Estimates, from a fitted model

# ML-estimated average volume per atom [Å^3]; ML-estimated thermal conductivity k [W/(m K)]; ML-estimated incompressibility [GPa]; ML-estimated ΔH_f [eV/atom]; ML-estimated T_m [K]
DyP<sub>2</sub>Au<sub>2</sub> [I4/mmm] | 18.73, 14.4, 111, -0.66, 1482
CaO2 | 12.15, 5.5, 109, -2.26, 1671
Sr<sub>3</sub>HoTl<sub>3</sub>O<sub>9</sub> | 15.07, 1.45, 116, -2.20, 1670
Si<sub>0.8</sub>C<sub>10.2</sub>H<sub>6</sub>N<sub>2</sub> | 11.72, 4.37, 13.3, 0.09, 592
Ge<sub>0.03</sub>Ni<sub>0.97</sub>Si<sub>2</sub> | 13.24, 44.9, 153, -0.30, 1375
Na<sub>2</sub>SrV<sub>2</sub>O<sub>7</sub> [P-1] | 14.53, 1.97, 46.2, -2.60, 1115
BiMo<sub>2</sub>ON<sub>9</sub>H<sub>6</sub>Te | 13.09, 1.63, 28.8, -0.11, 653
VMnO3F | 12.61, 2.13, 80, -2.46, 1225
HfO | 12.10, 12.6, 226, -2.80, 2887
NiTeH4O5 | 9.94, 1.47, 42.4, -1.08, 755
HoCuBi4 | 27.3, 14.1, 58, -0.31, 856
Ba<sub>2</sub>Cu<sub>2</sub>Mg<sub>2</sub>O<sub>12</sub>Y<sub>3</sub> | 12.83, 2.42, 123, -2.82, 1792
K<sub>2</sub>CuO<sub>2</sub> | 18.23, 2.49, 43.9, -1.29, 1146
NiP2Ca2O8 | 12.11, 3.09, 85, -2.82, 1616
Rb5AgSn6S27 | 27.3, 0.82, 18.2, -0.60, 791
C<sub>4</sub>H<sub>6</sub>ClO<sub>6</sub>Tb | 10.83, 1.80, 28.1, -1.23, 669
LiBa<sub>3</sub>SbSe<sub>6</sub> | 29.5, 0.55, 33.2, -1.57, 1284
Sm<sub>4</sub>SiO<sub>8</sub> | 13.91, 1.89, 148, -3.73, 2289
CsAu<sub>5</sub> | 22.3, 36.6, 78, -0.16, 1124
MgPO | 14.27, 6.1, 82, -1.90, 1525
CsScP<sub>2</sub>Ag<sub>2</sub>O<sub>8</sub> | 14.05, 1.10, 74, -2.38, 1312
Pr<sub>12</sub>Ga<sub>6</sub>I<sub>17</sub> | 35.5, 1.22, 24.3, -1.39, 1166
CrH<sub>9</sub>I<sub>3</sub>N<sub>3</sub> | 15.50, 1.62, 15.4, -0.45, 619
Zr2ZnAgTeO9 | 12.22, 2.13, 148, -2.28, 1545